Estimated by a model fitted to DFT

Formula, Symmetry, System, Functional, Remark, Result
m-HfO2, -, vanadium at an interstitial site paired with lanthanum at the hafnium position, surrogate DFT-HSE06, shallow levels aren't counted, charge-state transition level (3+/2+) referenced to the VBM 0.13 eV
diamond-cubic Ge, -, nitrogen-tin pair (N_i–Sn_Ge), surrogate DFT-HSE06, shallow levels aren't counted, charge-state transition level (+/0) referenced to the VBM 0.29 eV
low quartz (SiO2), -, gallium-cadmium pair (GaSi–CdSi), ML-estimated DFT-HSE06, shallow levels aren't counted, charge-state transition level (2-/3-) referenced to the VBM 4.5 eV
monoclinic Ga2O3, -, copper-molybdenum pair (Cu_i–Mo_Ga), ML-estimated DFT-HSE06, shallow levels aren't counted, charge-state transition level (4+/3+) referenced to the VBM 1.34 eV
m-ZrO2, -, silicon-silver pair (SiZr–AgZr), ML-DFT-HSE06, shallow levels aren't counted, charge-state transition level (-/2-) referenced to the VBM 1.8 eV
ZrSiO4, "I4_1/amd, #141", silicon-carbon pair (SiO–CZr), surrogate DFT-HSE06, shallow levels aren't counted, charge-state transition level (0/-) referenced to the VBM 4.08 eV
HfSiO4, "I4_1/amd, #141", iron-zirconium pair (Fe_i–Zr_Hf), surrogate DFT-HSE06, shallow levels aren't counted, charge-state transition level (+/0) referenced to the VBM 4.12 eV
α-Al2O3, R-3c, Ge on Al's site next to interstitial Cu, ML-DFT-HSE06, shallow levels aren't counted, charge-state transition level (4+/3+) referenced to the VBM 0.25 eV
C, "Fd-3m, #227", beryllium-yttrium pair (Be_i–Y_C), estimated DFT-HSE06, shallow levels aren't counted, charge-state transition level (+/0) referenced to the VBM 2.04 eV
3C-SiC, -, oxygen-arsenic pair (OSi–AsSi), surrogate DFT-HSE06, shallow levels aren't counted, charge-state transition level (3+/2+) referenced to the VBM 0.16 eV
c-Si, -, copper-selenium pair (Cu_i–Se_Si), ML-estimated DFT-HSE06, shallow levels aren't counted, charge-state transition level (2+/+) referenced to the VBM 0.11 eV
hafnium zirconium oxide (HfZrO4), "Pc, #7", "manganese-potassium pair (MnHf–KHf), an ordered alloy", ML-predicted DFT-HSE06, shallow levels aren't counted, charge-state transition level (3-/4-) referenced to the VBM 2.42 eV
zinc-blende GaSb, F-43m, B on Ga's site next to Ga on Sb's site, estimated DFT-HSE06, shallow levels aren't counted, charge-state transition level (0/-) referenced to the VBM 0.11 eV
c-BN, -, tungsten-calcium pair (WB–CaB), ML-estimated DFT-HSE06, shallow levels aren't counted, charge-state transition level (2+/+) referenced to the VBM 2.31 eV
beta-Si3N4, P63/m, As on N's site next to Ti on Si's site, surrogate DFT-HSE06, shallow levels aren't counted, charge-state transition level (2+/+) referenced to the VBM 0.86 eV
α-quartz GeO2, P3121, Lu on Ge's site next to a vacancy of Ge, ML-estimated DFT-HSE06, shallow levels aren't counted, charge-state transition level (+/0) referenced to the VBM 1.55 eV
2H-WSe2, -, scandium-sulfur pair (ScW–SSe), ML-predicted DFT-HSE06, shallow levels aren't counted, charge-state transition level (0/-) referenced to the VBM 0.28 eV
wurtzite AlN, "P6_3mc, #186", lithium-titanium pair (Li_i–Ti_Al), ML-predicted DFT-HSE06, shallow levels aren't counted, charge-state transition level (0/-) referenced to the VBM 5.52 eV
sphalerite ZnSe, -, tungsten-fluorine pair (WZn–FSe), estimated DFT-HSE06, shallow levels aren't counted, charge-state transition level (0/-) referenced to the VBM 2.29 eV
wurtzite BeO, P63mc, F on O's site next to Si on Be's site, ML-DFT-HSE06, shallow levels aren't counted, charge-state transition level (3+/+) referenced to the VBM 4.74 eV
zinc-blende GaAs, F-43m, Se on As's site next to a vacancy of As, ML-predicted DFT-HSE06, shallow levels aren't counted, charge-state transition level (2+/0) referenced to the VBM 0.48 eV
rutile SnO2, -, tungsten-indium pair (WSn–InSn), ML-estimated DFT-HSE06, shallow levels aren't counted, charge-state transition level (+/0) referenced to the VBM 2.71 eV
zinc-blende InP, -, chlorine-oxygen pair (Cl_i–O_P), estimated DFT-HSE06, shallow levels aren't counted, charge-state transition level (2+/0) referenced to the VBM 0.31 eV
wurtzite GaN, -, gallium-hafnium pair (Ga_i–Hf_Ga), estimated DFT-HSE06, shallow levels aren't counted, charge-state transition level (4+/2+) referenced to the VBM 1.52 eV